Surrogate-model predictions

Crystal & Theory & Remark & W$_{sep}$ [J/m²] \\
\hline
Fm-3m Pt(110) on R-3m PdCoO2(01-15) & ML-r2SCAN+rVV10 & - & 2.98 \\
cubic BaS(100) on orthorhombic GeSe(100) & ML-r2SCAN+rVV10 & - & 0.49 \\
hexagonal WC(11-20) on γ′-Cu$_3$Al(001) & ML-r2SCAN+rVV10 & - & 3.43 \\
trigonal Cs$_2$PtC$_2$(10-10) on loellingite FeAs$_2$(010) & ML-r2SCAN+rVV10 & - & 0.48 \\
tetragonal Pd$_4$S(100) on hexagonal Zr$_5$Ge$_3$(10-10) & ML-r2SCAN+rVV10 & - & 4.47 \\
cubic Ag$_2$O(110) on monoclinic LaVO$_4$(001) & ML-r2SCAN+rVV10 & - & 0.92 \\
Cmcm HfTe5(021) on P-4m2 HgCdTe2(100) [zincblende (110)] & ML-r2SCAN+rVV10 & this method failed a lab check: work of separation & 0.21 \\
cubic TaIr$_3$(111) on trigonal TiSe$_2$(0001) & ML-r2SCAN+rVV10 & - & 1.52 \\
rhombohedral NiS(02-21) on TiSi$_2$(010) [Cmcm] & ML-r2SCAN+rVV10 & - & 3.12 \\
MAX-phase Ti$_2$GaN(10-11) on tetragonal Sn(101) & ML-r2SCAN+rVV10 & - & 2.01 \\
tetragonal TiGa$_3$(001) on anti-ThCr2Si2-type Gd$_2$BiO$_2$(103) & ML-r2SCAN+rVV10 & - & 1.71 \\
trigonal BaMg$_2$P$_2$(10-11) on hexagonal LaSeF(10-10) & ML-r2SCAN+rVV10 & - & 0.62 \\
P4132 Nb3Al2C(100) on Fm-3m La(100) & ML-r2SCAN+rVV10 & - & 2.87 \\
cubic Si(110) on monoclinic LaTaO$_4$(100) & ML-r2SCAN+rVV10 & - & 1.26 \\
P63/mmc Mg(10-10) on P63/mmc V2GaC(0001) & ML-r2SCAN+rVV10 & - & 2.83 \\
anti-ThCr2Si2-type Gd$_2$BiO$_2$(001) on tetragonal Cu$_2$ZnGeSe$_4$(101) & ML-r2SCAN+rVV10 & this method failed a lab check: work of separation & 2.62 \\
CuAu(101) bonded to TiO$_2$(110) (brookite type) & ML-r2SCAN+rVV10 & this method failed a lab check: a work of adhesion's change between two substrates & 0.69 \\
orthorhombic V$_3$B$_4$(001) on tetragonal BaTe$_3$(100) & ML-r2SCAN+rVV10 & this method failed a lab check: work of separation & 2.68 \\
cubic RbF(100) on tetragonal InGaP$_2$(100) [zincblende (110)] & ML-r2SCAN+rVV10 & - & 0.41 \\
I41/amd Mo2N(100) on Immm Ti3B4(001) & ML-r2SCAN+rVV10 & - & 3.44 \\
α-V$_2$C(110) on tetragonal InGaAs$_2$(100) [zincblende (110)] & ML-r2SCAN+rVV10 & this method failed a lab check: work of separation & 3.47 \\
fcc Ni(100) on monoclinic VS$_4$(010) & ML-r2SCAN+rVV10 & this method failed a lab check: work of separation & 2.31 \\
orthorhombic Sr$_3$Sn$_2$O$_7$(100) on tetragonal RbN$_3$(112) & ML-r2SCAN+rVV10 & - & 0.48 \\
SiO$_2$(001) [P4$_1$2$_1$2] on cubic CaTe(100) & ML-r2SCAN+rVV10 & - & 1.11 \\
P63/mmc Co(10-11) on Pbcn W2C(010) & ML-r2SCAN+rVV10 & - & 4.74 \\
orthorhombic PtGeSe(100) on tetragonal Ba$_3$In$_2$O$_6$(001) & ML-r2SCAN+rVV10 & - & 1.11 \\
cubic TiN(100) on hexagonal MgTe(11-20) & ML-r2SCAN+rVV10 & this method failed a lab check: work of separation & 0.45 \\
tetragonal Ni$_3$P(110) on chalcopyrite ZnSnSb$_2$(110) & ML-r2SCAN+rVV10 & this method failed a lab check: work of separation & 1.47 \\
fcc Pt(111) on C15 HfMo$_2$(110) & ML-r2SCAN+rVV10 & - & 6.13 \\
cubic LaPt$_2$(110) on cubic CoSi$_2$(110) & ML-r2SCAN+rVV10 & - & 3.25 \\
cementite-type Cr$_3$C(011) on trigonal Ti$_2$O(0001) & ML-r2SCAN+rVV10 & - & 5.46 \\
tetragonal TaMoN(001) on tetragonal HfH$_2$(112) & ML-r2SCAN+rVV10 & - & 2.13 \\